Compound & Space group & Method & Result \\
\hline
NbV2Cr3 & C2/m & ML-r2SCAN meta-GGA & intensity reflection coefficient at 650 nm 56.2 % \\
orthorhombic LiNa$_2$RbH$_4$ & Cmcm & ML-r2SCAN with spin–orbit coupling & SOC-induced valence-band spin splitting 0.00 meV \\
hexagonal In$_2$Fe$_2$Si$_3$ & P6$_3$/mmc & ML-r2SCAN meta-GGA & FM stabilisation energy against the most favourable competing order -20 meV per magnetic atom \\
tetragonal Al$_2$Ni$_9$Sc & P4/mmm & ML-r2SCAN meta-GGA & mean atomic volume 11.4 Å³/atom \\
orthorhombic TaCo$_3$Ge$_{16}$W$_4$ & Cmmm & ML-r2SCAN meta-GGA & ε″(633 nm) 27.0 \\
monoclinic Ta$_3$Pr$_2$At$_2$SeBr$_{11}$ & P2$_1$/m & ML-r2SCAN with spin–orbit coupling & coefficient α of the SOC-induced valence-band spin splitting 0.0000 eV Å \\
tetragonal TaLiSF$_4$ & P4/nmm & ML-r2SCAN meta-GGA & cohesive energy of the solid 5.19 eV per atom \\
tetragonal Pt$_9$V$_2$Mg & P4/mmm & ML-r2SCAN meta-GGA & width of the hyperbolic frequency range 0.000 eV \\